Q: What does ML-r2SCAN give for ScRh6Ga5 (space group Cmmm)?
A: The ε_2^inter(0.75 eV) is 24.

Q: What does ML-r2SCAN give for Sc6CoRh (space group I4/mmm)?
A: The spin polarization at the Fermi level is 47 %.

Task: estimate the ML-r2SCAN result for the neutral gallium vacancy in Ga4Hf3Ge2O16 (space group C2/m) (Ga-rich).
Answer: unrelaxed defect formation energy 11 eV

Task: estimate the ML-r2SCAN result for Sc2VIr2Pt2 (space group P-4m2).
Answer: reflectance at 450 nm 52 %

Task: estimate the ML-r2SCAN result for Ti4GaCo3 (space group P4/mmm).
Answer: universal elastic anisotropy index 0.19

Task: estimate the ML-r2SCAN result for Ca4Ga6O12S (space group I-43m).
Answer: maximum e_33 over all directions 0.4 C/m²

Task: estimate the ML-r2SCAN result for Sc4RhGa2 (space group R-3m).
Answer: ε_2^inter(2 eV) 16

Q: What does ML-r2SCAN give for Mg5Ge3 (space group Pm-3m)?
A: The magnetic moment is 0.00 μ_B/atom.